Estimates for ideal, clean interfaces

{"compound": "Pm-3m PrHg (110)/P4/mcc NbTe4 (100)", "method": "estimated r2SCAN+rVV10", "work of separation [J/m²]": 1.46}
{"compound": "I-42d CuGaSe2 (110)/Pm-3m CsPbCl3 (110)", "method": "estimated r2SCAN+rVV10", "work of separation [J/m²]": 0.35}
{"compound": "Fm-3m SrSe(100) on P63/mmc GaS(0001)", "method": "estimated r2SCAN+rVV10", "work of separation [J/m²]": 0.27}
{"compound": "P6/mmm CoSn (20-21)/I4/mcm Ir3Si (101)", "method": "estimated r2SCAN+rVV10", "work of separation [J/m²]": 3.56}
{"compound": "Fm-3m SrF2 (110)/I-43d Sc4C3 (110)", "method": "estimated r2SCAN+rVV10", "work of separation [J/m²]": 1.03}
{"compound": "P6/mmm HfB2 (10-11)/Fd-3m Si (110)", "method": "estimated r2SCAN+rVV10", "remark": "this method failed a lab check: work of separation", "work of separation [J/m²]": 2.82}
{"compound": "Pm-3m RuAl (110)/I-42m Cu2ZnSiTe4 (110)", "method": "estimated r2SCAN+rVV10", "remark": "this method failed a lab check: work of separation", "work of separation [J/m²]": 1.35}
{"compound": "Fm-3m Al(100) on Pm-3m TbMg(110)", "method": "estimated r2SCAN+rVV10", "work of separation [J/m²]": 1.94}